Approximate values from a learned model for known or invented materials (not simulated directly):

We ran ML-r²SCAN+rVV10 on NbAg$_2$Se$_3$O$_9$F$_3$ (#21) and found that its predicted band gap volume deformation potential is 3.4 eV.